Machine-learning estimates for known or invented materials (not simulated directly):

glassy Se-Ba-Ge-P (39 at.% Ba, 12 at.% Ge and 3 at.% P, balance Se); ML-r²SCAN+rVV10 (remark: a learned potential made the glass); E-modulus: 29.1 GPa
amorphous Ge28Se56Te16; ML-r²SCAN+rVV10 (remark: a learned potential made the glass); E-modulus: 15.5 GPa
glassy zinc phosphorus oxide (Zn0.6P0.4O1.6); ML-r²SCAN+rVV10 (remark: a learned potential made the glass); E-modulus: 68 GPa
glassy zirconium bismuth titanium oxide (Zr0.58Bi0.32Ti0.1O1.84); ML-r²SCAN+rVV10 (remark: a learned potential made the glass); E-modulus: 97 GPa